Rough figures, taken from calculations and perturbed at random.

Here the 3D migration energy E_m (upper bound) for Fe_i migration in rhombohedral LaAlO3 (charge state +3, unpaired electrons: 3) is given by approximate r²SCAN as about 2.17 eV.
Turning to interstitial H at the In0.5Al0.5As/In0.5Ga0.5As(001) interface (1.44×10¹⁴ per cm²), the approximate HSE06 impurity segregation energy (interface minus bulk In0.5Al0.5As) amounts to about -0.23 eV.
Entry for migration of the N_O–V_O pair in hexagonal La2O3 (charge state +1): approximate r²SCAN peak energy of the highest guest-atom jump = about 0.5 eV.
Note on Fm-3m HfN(100) on P63mc AlN(10-10) (remark: this method failed a lab check: a barrier's change between two metals on one substrate): Schottky barrier Φ_p with approximate r2SCAN+rVV10 with HSE06 band edges is about 3.48 eV.
Approximate HSE06 | migration of the Hf_B–V_B pair in zinc-blende BN (charge state -2) | migration barrier for 3D percolation | 4.69 eV
Modelling a pair made of substitutional Si on the Zr site and substitutional Ta on the Zr site (Si_Zr–Ta_Zr) in monoclinic ZrO2 (P21/c, No. 14) with approximate PBE0, one finds that the (-/+) thermodynamic transition level above the valence band edge is about 4.55 eV.
For reference, the approximate r2SCAN (Ansatz, relaxing) segregation energy per defect for a Σ11(113) grain boundary in Cu with O in hole 1, in a 2-fold cell is about -0.94 eV.
With the approximate r²SCAN functional, the segregation energy from bulk Ge for the Si0.5Ge0.5/Ge(001) heterojunction with an interfacial Ge or Si atom replaced by In (0.78×10¹⁴ per cm²) (remark: the alloy is an ordered stand-in) works out to about 0.0 eV.
We consider a pair made of substitutional Hf on the In site and substitutional N on the O site (Hf_In–N_O) in bixbyite In2O3 (Ia-3, No. 206), for which the approximate r²SCAN lowest obtained energy ΔE_min at 4.78 Å defect spacing and charge 0, measured from the closest-pair configuration is -0.1 eV.
The approximate r2SCAN+rVV10 functional places the interface separation energy for grossite CaAl4O7(100) deposited on orthorhombic Bi2TeO6(110) at 2.19 J/m2.
Note on a pair made of a substitutional As impurity and a substitutional P impurity (As_C–P_C) in cubic diamond (C): lowest obtained energy ΔE_min at 2.95 Å defect spacing and charge +2, measured from the closest-pair configuration with approximate r²SCAN is -2.29 eV.
Applied to a pair made of substitutional La on the Hf site and substitutional La on the Hf site (La_Hf–La_Hf) in o-HfO2 (Pca21, No. 29), approximate HSE06 gives the association energy (neutral pair from neutral constituents, positive = bound) as 1.00 eV.
Our approximate HSE06 estimate of the association energy (Fermi energy at the conduction band edge, positive = bound) for Al on Zr's site next to Al on Zr's site in HfZrO4 (Pc, an ordered alloy) is 0.33 eV.
The value we adopt for the approximate r2SCAN+rVV10 interface separation energy of rock-salt TbAs(100) deposited on tetragonal InGaAs2(001) [zincblende (100)] (remark: this method failed a lab check: work of separation) is 1.6 J/m2.
